Machine-learning estimates, not calculations

face-centered cubic Pd(100)/orthorhombic Ag2BaSnS4(010) by estimated r2SCAN+rVV10 (remark: this method failed a lab check: work of separation) => work per unit area to separate the interface into two free surfaces 1.81 J/m²
cubic YPt3(110)/tetragonal CuInS2(110) by estimated r2SCAN+rVV10 (remark: this method failed a lab check: work of separation) => work per unit area to separate the interface into two free surfaces 2.38 J/m²
orthorhombic Pt2Ge3(100)/tetragonal MoSi2(101) by estimated r2SCAN+rVV10 => work per unit area to separate the interface into two free surfaces 2.95 J/m²
orthorhombic YGe3(001)/hexagonal Tc(0001) by estimated r2SCAN+rVV10 => work per unit area to separate the interface into two free surfaces 3.2 J/m²
Pm-3m YZn(100) on I-42d CuGaS2(110) by estimated r2SCAN+rVV10 (remark: this method failed a lab check: work of separation) => work per unit area to separate the interface into two free surfaces 2.3 J/m²
R-3m Bi(01-12) on P42/m PdS(001) by estimated r2SCAN+rVV10 (remark: this method failed a lab check: work of separation) => work per unit area to separate the interface into two free surfaces 1.13 J/m²
Zn(0001) on top of Ni2B(101) by estimated r2SCAN+rVV10 (remark: this method has passed no lab check, and failed one on pairs that react) => reversible work per unit area to separate the interface into two free surfaces 3.11 J/m²
hexagonal Ti(0001)/β-BaO2H2(001) by estimated r2SCAN+rVV10 (remark: this method failed a lab check: work of separation) => work per unit area to separate the interface into two free surfaces 1.39 J/m²
rhombohedral GeSb2Te4(0001)/tetragonal Tb2O2Te(101) by estimated r2SCAN+rVV10 => work per unit area to separate the interface into two free surfaces 0.42 J/m²
body-centered cubic Nb(110)/tetragonal Cr5B3(101) by estimated r2SCAN+rVV10 => work per unit area to separate the interface into two free surfaces 5.47 J/m²
hexagonal MoTe2(0001)/orthorhombic SrSi6N8(110) by estimated r2SCAN+rVV10 => work per unit area to separate the interface into two free surfaces 0.35 J/m²
rutile-type IrO2(110)/tetragonal BaTiO3(100) by estimated r2SCAN+rVV10 (remark: this method failed a lab check: work of separation) => work per unit area to separate the interface into two free surfaces 2.25 J/m²
tetragonal CoPt(100)/orthorhombic Cu2SnTe3(101) by estimated r2SCAN+rVV10 => work per unit area to separate the interface into two free surfaces 2.61 J/m²
tetragonal TiAl3(112)/TiSi2(010) (Fddd) by estimated r2SCAN+rVV10 => work per unit area to separate the interface into two free surfaces 2.84 J/m²
P6/mmm TiB2(10-12) on P-3m1 Mg3Sb2(10-11) by estimated r2SCAN+rVV10 (remark: this method failed a lab check: work of separation) => work per unit area to separate the interface into two free surfaces 1.85 J/m²
cubic OsSi(100)/K2NiF4-type Ba2ZrS4(001) by estimated r2SCAN+rVV10 => work per unit area to separate the interface into two free surfaces 1.74 J/m²
orthorhombic Pd3S(001)/B2 ThTe(110) by estimated r2SCAN+rVV10 => work per unit area to separate the interface into two free surfaces 3.33 J/m²
orthorhombic Cu3Sn(100)/α-Tl(10-10) by estimated r2SCAN+rVV10 => work per unit area to separate the interface into two free surfaces 1.29 J/m²
hexagonal Na3Sb(0001)/rhombohedral La4Ti3O12(01-12) by estimated r2SCAN+rVV10 => work per unit area to separate the interface into two free surfaces 1.34 J/m²
tetragonal Cu2S(101)/antifluorite K2Te(110) by estimated r2SCAN+rVV10 => work per unit area to separate the interface into two free surfaces 0.54 J/m²
L12 ScRh3(111)/CuAu-I-type MnPt(101) by estimated r2SCAN+rVV10 => work per unit area to separate the interface into two free surfaces 4.33 J/m²
orthorhombic MoGe2(100)/tetragonal Nb21S8(100) by estimated r2SCAN+rVV10 => work per unit area to separate the interface into two free surfaces 3.12 J/m²
chalcopyrite AgGaTe2(110)/chalcopyrite-type ZnSnSb2(110) by estimated r2SCAN+rVV10 => work per unit area to separate the interface into two free surfaces 1.02 J/m²
hexagonal LaCu2(10-11)/cubic RuAl(110) by estimated r2SCAN+rVV10 => work per unit area to separate the interface into two free surfaces 3.05 J/m²